Estimated by a model fitted to DFT

## 4H-SiC (space group P63mc), complex of fluorine substituting for carbon and oxygen in place of one carbon atom
surrogate HSE06 results
complex binding energy, F_C(+1) + O_C(+1) → F_C–O_C(+2): 0.57 eV